Task: estimate the ML-DFT-r2SCAN result for Hf2MgW18O59 (Cm) (at 300 K).
Answer: ω at 90% κ_ph accumulation 257 cm^-1

Task: estimate the ML-DFT-r2SCAN result for CuGaAlO₄ (P4₁22) (at T = 300 K).
Answer: ω at 90% κ_ph accumulation 157 cm^-1

Q: What does ML-DFT-r2SCAN give for Sr3YSc4GaN8 (P1) (at 300 K)?
A: The ω at 90% κ_ph accumulation is 235 cm^-1.

Q: What does ML-r2SCAN+rVV10 give for NbAs2S6 (P1) (at 300 K)?
A: The ω at 90% κ_ph accumulation is 92 cm^-1.